Estimates for ideal, clean interfaces

Crystal	Theory	Remark	Interfacial work of separation [J m-2]
Al(001) coating on LaGaO3(120) (orthorhombic perovskite structure)	ML-predicted r²SCAN+rVV10	this method failed a lab check: a work of adhesion's change between two substrates	1.34